# Learned estimates of DFT results for known or invented materials (not simulated directly)

the LaY₂Mg(110) surface (Immm, no. 71) was studied in ML-r2SCAN, where its work function equals 3.1 eV.
K₂SrP₂O₇ (Cmc2₁, no. 36) was studied in ML-r2SCAN, where its ε∞ equals 2.4.